Neural-network predictions for known or invented materials (not simulated directly)

1. junction between β-AlIn0.25Ga0.75O3 and β-Al1.25In0.25Ga0.5O3 on β-Al0.25Ga1.75O3(001): an ML model of a dielectric-dependent hybrid+SOC (remark: this method failed a lab check) valence band offset ΔEv (positive if lower in β-Al1.25In0.25Ga0.5O3) 0.1 eV
2. La2In2Al (space group C2/c, No. 15), (0 2 1) surface: ML-r²SCAN WF 3.3 eV
3. GaBO3 (gallium orthoborate) (space group P-1, No. 2): ML-r²SCAN shear elastic modulus 60 GPa
4. Sr2La7Ag4GeSb4 (space group Pmm2, No. 25): ML-r²SCAN bulk modulus K 53 GPa
5. KSr3Ta4O12 (space group P-6m2, No. 187): ML-r²SCAN predicted band gap Eg 0.0 eV
6. amorphous Ti0.47Zr0.41Nb0.12O2.06: ML-r2SCAN+rVV10 (remark: a learned potential made the glass) formation energy per atom -3.4 eV per atom
7. cubic Laves phase YPt2(100) with a cubic TaN(100) overlayer: ML-r2SCAN+rVV10 (remark: this method failed a lab check) ideal work of separation 2.6 J m-2
8. MgInAl2GeN5 (space group P2_1, No. 4), (0 1 0) surface: ML-r²SCAN ionization energy 5.2 eV
9. Cr8Sb4As12SeO47 (space group P1, No. 1): ML-r2SCANh formation energy per atom -1.6 eV per atom
10. Hf3P2S2 (space group Cmmm, No. 65): ML-r²SCAN predicted band gap Eg 0.0 eV
11. Cs12(HF)(PH)6(SeH)4Te (space group Pm, No. 6), (0 0 1) surface: ML-r2SCAN+rVV10 surface energy σ 0.2 J m-2
12. β-Al1.5Ga0.5O3/β-Al0.75Ga1.25O3 on β-Al0.5In0.5GaO3(001): an ML model of a dielectric-dependent hybrid+SOC (remark: this method failed a lab check) conduction band offset ΔEc (positive if lower in β-Al1.5Ga0.5O3) -0.6 eV
13. CrSn7O16 (space group Immm, No. 71), (1 1 0) surface, from the bulk band edges: ML-HSE06 ionization energy 8.5 eV
14. SrCaHf2Mg14Pt14 (space group Cmmm, No. 65): ML-r²SCAN bulk modulus K 103 GPa
15. LaGeSbO6 (space group P312, No. 149): ML-r²SCAN shear elastic modulus 65 GPa
16. Mg2Al6Sn (space group P-1, No. 2): ML-r²SCAN formation energy per atom 0.1 eV per atom